Within ML-r2SCAN meta-GGA, Ag2MnSiO4 (space group P-3m1) is found to have an effective mass of the electron polaron of 0.56 mₑ.
Sr3TeS2 (space group Immm) was studied in ML-r2SCAN+rVV10 and r2SCAN, where its effective mass of the electron polaron equals 0.59 mₑ.
Sn3Te2S4 (space group P3m1, #156) was studied in ML-r2SCAN+rVV10 and r2SCAN, where its effective mass of the electron polaron equals 0.390 mₑ.
ScGaSeO6 (space group I4/m, #87) was studied in ML-r2SCAN meta-GGA, where its effective mass of the electron polaron equals 1.23 mₑ.
Within ML-r2SCAN meta-GGA, K3Na(SO4)2 (space group Pmm2) is found to have an effective mass of the electron polaron of 1.51 mₑ.
Within ML-r2SCAN meta-GGA, TbBiO2Te (space group Amm2, #38) is found to have an effective mass of the electron polaron of 0.54 mₑ.
Within ML-r2SCAN meta-GGA, TaNb2Ag9O12 (space group P-1) is found to have an effective mass of the electron polaron of 1.00 mₑ.
Zn2SnSiP4 (space group I-4, #82) was studied in ML-r2SCAN meta-GGA, where its effective mass of the electron polaron equals 0.392 mₑ.